Neural-network predictions for possibly hypothetical materials:

ML-r²SCAN predicts that gadolinium actinium beryllium oxide (GdAc3Be4O10) [P1] has a predicted band-gap energy of 4.5 eV.

ML-r²SCAN+rVV10 predicts that bilayer TiBr2 (remark: this method failed a lab check) has an interfacial work of separation of 0.20 J/m2.